Surrogate-model predictions

film of monoclinic niobium diarsenide (10-1) on rock-salt terbium nitride (100)
functional: ML-r2SCAN+rVV10
remark: this method failed a lab check: work of separation
interfacial work of separation: 1.1 J m-2